# Neural-network predictions for possibly hypothetical materials

When Ba8AgP5 (I-4) is calculated with ML-r²SCAN+rVV10, quasi-harmonic to first order, the r²SCAN orientation-averaged coefficient of linear thermal expansion at 300 K is 15.1 ×10⁻⁶ K⁻¹.

We ran ML-r²SCAN+U on Mn3Ga2AsIr2O16 (Cm) and found that its shear modulus G is 81 GPa.

We ran ML-r²SCAN+U and HSE06 on Rb2InWF6 (Fm-3m) and found that its static relative permittivity is 15.6.

When LaErH6 (R-3m) is calculated with ML-r²SCAN, the E_form is -0.67 eV/atom.

We ran ML-r²SCAN on Au2V3AlC28S8 (R-3) and found that its shear modulus G is 61 GPa.

We ran ML-r²SCAN on a Sc3SiO(010) slab (Cmcm) and found that its surface energy σ is 1.31 J m-2.

When Ru2B3 in contact with SiGe(110) is calculated with ML-r²SCAN, the γ_int is 1.01 J m-2.

We ran ML-HSE06 on the (120) surface of Sc2GaN3 (Pmn21) (from the bulk band edges) and found that its ionization potential is 4.41 eV.